Zr5Ga2Te3Se10 [Pbca, No. 61] by ML-r2SCAN+rVV10 => modulus of rigidity 21.6 GPa
Au(111) bonded to Sr-ended orthorhombic perovskite-structured SrHfO3(101) by ML-r2SCAN+rVV10 (remark: this method failed a lab check) => ideal work of separation 0.85 J/m²
LiSbTe2 [Fd-3m, No. 227] by ML-r²SCAN => optical dielectric constant calculated with r2SCAN 16.7
S-Ge-Se glass (18 at.% Ge and 16 at.% Se, balance S) by ML-r²SCAN (remark: a learned potential made the glass) => DC dielectric constant 5.55